Estimated by a model fitted to DFT

Calculations on rhodium(III) sulfide (010) covered by praseodymium oxytelluride (103) with ML-estimated r2SCAN+rVV10 yield an ideal work of separation of 1.1 J/m².
With ML-estimated r2SCAN+rVV10, we obtain for vanadium dihydride (111) covered by SrSn(010) an ideal work of separation of 0.91 J/m².
With ML-estimated r2SCAN+rVV10, we obtain for ZrW$_{2}$(100) covered by HoMg(100) an ideal work of separation of 3.72 J/m².
Calculations on tin(100) bonded to Fe2P-type palladium silicide (0001) with ML-estimated r2SCAN+rVV10 (remark: this method has passed no lab check, and failed one on pairs that react) yield an ideal work of separation of 2.01 J/m².
With ML-estimated r2SCAN+rVV10, we obtain for AlGaAs$_{2}$(100) [zincblende (110)] covered by Co$_{2}$AlSi$_{2}$(11-20) (remark: this method failed a lab check: work of separation) an ideal work of separation of 1.6 J/m².
With ML-estimated r2SCAN+rVV10, we obtain for Fm-3m Rh(111) on I-42d ZnSnAs2(110) (remark: this method failed a lab check: work of separation) an ideal work of separation of 2.86 J/m².
With ML-estimated r2SCAN+rVV10, we obtain for strontium(111) bonded to rock salt-type hafnium carbide (001) (remark: this method has passed no lab check, and failed one on pairs that react) an ideal work of separation of 1.33 J/m².
With ML-estimated r2SCAN+rVV10, we obtain for R32 Ni3S2(01-12) on R32 Ni3Se2(11-20) an ideal work of separation of 2.89 J/m².
Calculations on BaCu$_{4}$S$_{3}$(021) covered by PdHg(111) with ML-estimated r2SCAN+rVV10 (remark: this method failed a lab check: work of separation) yield an ideal work of separation of 1.53 J/m².
With ML-estimated r2SCAN+rVV10, we obtain for rhodium(100) covered by platinum ditelluride (0001) an ideal work of separation of 2.36 J/m².
Calculations on I-4 Ti3Ge(110) on Pm-3m FeNi3(110) with ML-estimated r2SCAN+rVV10 yield an ideal work of separation of 4.42 J/m².
With ML-estimated r2SCAN+rVV10, we obtain for Cu$_{2}$SiS$_{3}$(010) covered by zirconium monotelluride (10-11) (remark: this method failed a lab check: work of separation) an ideal work of separation of 1.88 J/m².
Calculations on bismuth selenide (0001) covered by fcc cobalt(100) with ML-estimated r2SCAN+rVV10 (remark: this method failed a lab check: work of separation) yield an ideal work of separation of 1.82 J/m².
With ML-estimated r2SCAN+rVV10, we obtain for indium monoselenide (0001) [P-6m2] covered by AgScSe$_{2}$(0001) an ideal work of separation of 0.56 J/m².
With ML-estimated r2SCAN+rVV10, we obtain for lanthanum yttrium oxide (110) covered by Zr$_{5}$Te$_{4}$(100) (remark: this method failed a lab check: work of separation) an ideal work of separation of 1.16 J/m².
With ML-estimated r2SCAN+rVV10, we obtain for sodium(110) bonded to CuAl2-type ditungsten boride (101) (remark: this method has passed no lab check, and failed one on pairs that react) an ideal work of separation of 1.54 J/m².